Rough figures, taken from calculations and perturbed at random

| Compound | Symmetry | System | Theory | Pairing energy (positive = bound) for EF at midgap [eV] |
|---|---|---|---|---|
| monoclinic HfO2 | P21/c | Sr_Hf–Sr_Hf pair | approximate HSE06 | -0.82 |